Q: What does ML-r2SCAN+rVV10 give for SmAgTe2 (P2_1/c)?
A: The shear modulus G is 23.9 GPa.

Q: What does ML-r2SCAN+rVV10 give for indium tantalate (010) covered by niobium(110) (remark: this method failed a lab check)?
A: The W_sep is 2.62 J/m2.

Q: What does ML-r2SCAN and HSE06 give for KAgInF6 (C2)?
A: The static εr is 5.73.

Q: What does ML-DFT-r2SCAN give for Na3GaCr2S6 (C2/m)?
A: The formation energy from the elements is -1.20 eV atom⁻¹.

Q: What does ML-DFT-HSE06 give for NaRaP3O6N3H3 (C2/m)?
A: The electronic contribution to the dielectric constant is 2.65.

Q: What does ML-r2SCAN with HSE06 band edges give for a film of FeNi3 on AlGaAs2(001) (remark: this method failed a lab check)?
A: The ΦBn is 0.95 eV.

Task: estimate the ML-DFT-r2SCAN result for crystalline Au3Ni in contact with a-Al2O3, with 7 O/nm² at the interface (remark: a learned potential made the glass).
Answer: unrelaxed work of adhesion 1.96 J/m2

Task: estimate the ML-r2SCAN+rVV10 result for a (112)-oriented Sr3CeAg6HSe7 surface (I4/mmm).
Answer: specific surface energy 0.64 J/m2

Task: estimate the ML-r2SCAN+rVV10 with HSE06 band edges result for boron nitride (100) (F-43m) covered by holmium nitride (100) (Fm-3m) (remark: 4f levels left out).
Answer: valence-band edge of HoN above that of BN 0.40 eV

Q: What does ML-r2SCAN+rVV10 with HSE06 band edges give for Pnma BaCu2S2(100) on P-3m1 SnS2(0001)?
A: The valence-band edge of BaCu2S2 above that of SnS2 is 1.57 eV.

Q: What does ML-r2SCAN+rVV10 with HSE06 band edges give for thorium oxysulfide (001) (P4/nmm) covered by calcium peroxide (001) (I4/mmm)?
A: The valence-band edge of CaO2 above that of ThOS is 0.00 eV.

Task: estimate the ML-r2SCAN with HSE06 band edges result for a film of nickel disilicide on β-Ga2O3(-201) (remark: this method failed a lab check).
Answer: ΦBn -0.06 eV

Task: estimate the ML-DFT-r2SCAN result for ordered AlTa0.1Nb0.9O4 (P2).
Answer: static εr 25.4

Task: estimate the ML-r2SCAN+rVV10 result for amorphous Si66B22Mo12 oxide (remark: a learned potential made the glass).
Answer: density 2.49 g cm⁻³

Task: estimate the ML-r2SCAN+rVV10 with HSE06 band edges result for single-layer bismuth telluride in contact with purple plague (111) (remark: this method failed a lab check).
Answer: ΦBn -0.87 eV

Q: What does ML-DFT-HSE06 give for Ac3Bi5O8I4Cl4 (Pmm2)?
A: The predicted bandgap energy is 2.50 eV.